trigonal BaO6TeV [P-31c] / ML-r2SCAN / stiffness matrix element C11 216 GPa
tetragonal BCrO6Rh [P4_2nm] / ML-r2SCAN / stiffness matrix element C11 314 GPa
KCuHfSeS2 [Cmcm] / ML-r2SCAN+rVV10 / stiffness matrix element C11 109 GPa
monoclinic BeSn4Zn [C2/m] / ML-r2SCAN / stiffness matrix element C11 74 GPa
Ba3In2As4 [C2/m] / ML-r2SCAN+rVV10 / stiffness matrix element C11 58 GPa
tetragonal Co2LaSc4Si [P4/nmm] / ML-r2SCAN / stiffness matrix element C11 136 GPa
cubic Ni6Sc12Te [Im-3] / ML-r2SCAN / stiffness matrix element C11 123 GPa
rhombohedral Co2Mn4Si6Yb3 [R3m] / ML-r2SCAN / stiffness matrix element C11 200 GPa
monoclinic La5Ni4 [C2/m] / ML-r2SCAN / stiffness matrix element C11 57 GPa
tetragonal Au4Mn6Si [I4_1md] / ML-r2SCAN / stiffness matrix element C11 157 GPa
monoclinic Ba8Cu2LiY [P2/m] / ML-r2SCAN / stiffness matrix element C11 18 GPa
ZrRe6Ag3Sn3 [Cmcm] / ML-r2SCAN / stiffness matrix element C11 255 GPa
InCuGe [P4/nmm] / ML-r2SCAN / stiffness matrix element C11 114 GPa
tetragonal MnPt5Sb [P4/mmm] / ML-r2SCAN / stiffness matrix element C11 264 GPa
hexagonal AgBa5Se2 [P6_222] / ML-r2SCAN / stiffness matrix element C11 36 GPa
cubic CrRh3 [Pm-3m] / ML-r2SCAN / stiffness matrix element C11 389 GPa